Surrogate-model predictions

| Compound | Space group | System | Method | Result |
|---|---|---|---|---|
| zinc-blende InP | F-43m | Sc on In's site next to a vacancy of P | surrogate HSE06 hybrid DFT | binding energy (positive if they attract) (Fermi level at the valence band's top) -0.04 eV |
| wurtzite AlN | - | arsenic–nickel complex (As<sub>N</sub>–Ni<sub>Al</sub>) | ML-estimated HSE06 hybrid DFT | binding energy (positive if they attract) (As_N(+2) + Ni_Al(0) → As_N–Ni_Al(+2)) 2.5 eV |